Estimates for ideal, clean interfaces

YPtSb(110) [F-43m] with a Li2Te(110) [Fm-3m] overlayer by estimated r²SCAN+rVV10 => interfacial work of separation 1.1 J m⁻²
AlAs(100) [F-43m] with a PdSe2(001) [Pbca] overlayer by estimated r²SCAN+rVV10 => interfacial work of separation 0.6 J m⁻²